Estimates, from a fitted model

For each compound: ML-estimated elastic modulus [GPa]; ML-estimated enthalpy of formation from the elements [eV/atom]; ML-estimated shear modulus μ [GPa]; ML-estimated volume per atom [Å³]
Te3AlAu2 = 40.1, -0.25, 15.6, 27.7
Zn126Co13 = 121, -0.10, 43.7, 14.18
Ta0.44Ti0.55V0.002CS0.008 = 512, -0.91, 215, 10.67
Ce15Ga8N25 = 191, -1.45, 75, 14.36
K2Te0.98S0.02 = 18.1, -1.22, 7.0, 44.9
Al3B = 130, -0.07, 51, 13.60
Sr2Li6Hf2Co4O15 = 169, -2.35, 69, 10.55
FeAlCu2 (Fm-3m) = 142, -0.12, 53, 12.44
Eu3YO7 = 145, -3.43, 55, 14.85
Ta0.65Fe0.35 = 252, -0.10, 92, 15.53
Ti2.85Al1.1Mo0.15C1.8 = 289, -0.80, 123, 13.05
Sc0.56Yb1.44Si2O7 (C2/m) = 197, -3.50, 70, 12.25
Si2Rh = 135, -0.50, 49.0, 14.69
Ti3Si0.84Ge0.16C2 = 331, -0.90, 139, 12.02
Ti0.93V0.07C = 459, -0.94, 192, 10.44
In3Cl4 = 17.3, -1.05, 6.8, 29.7
CrNiW = 300, 0.01, 113, 12.89
Tb0.9Gd0.1AgAs2 = 103, -0.82, 41.0, 20.4
cubic TiC0.098N0.882 (Fm-3m, cubic) = 467, -1.71, 195, 9.70
RbMnSe4 = 22.2, -0.71, 8.8, 29.7
tetragonal LuHf2Fe10 (I4/mmm, tetragonal) = 188, -0.19, 73, 14.04
TaNi5 = 264, -0.25, 98, 11.82
Ce0.38La0.62B6 = 304, -0.55, 129, 10.21
Al5Pd4Co = 173, -0.81, 64, 13.81
CrN0.873Cl0.097 = 325, -0.70, 137, 9.63
Nb2Sm0.52Ga0.48C = 233, -0.56, 94, 15.84
monoclinic Nb4.2Ti1.8Mo (C2/m, monoclinic) = 134, -0.08, 48.4, 17.50
TiW2O3 = 269, -1.81, 103, 11.25
Sm0.51Ho2.49NbO7 = 198, -3.64, 79, 13.19
monoclinic BaIn4Te7 (Pc, monoclinic) = 34.4, -0.69, 13.2, 35.6
YbGa3 = 102, -0.47, 40.3, 19.13
Co0.2Rh0.8 = 336, 0.02, 131, 13.35